InAlAs (In fraction 0.375)/ZnSeTe (Te fraction 0.375) heterostructure, (110) orientation, at the in-plane lattice constant of AlSb by ML-HSE06 with spin–orbit coupling (remark: this method failed a lab check) -> VBM of In0.375Al0.625As relative to ZnSe0.625Te0.375 0.2 eV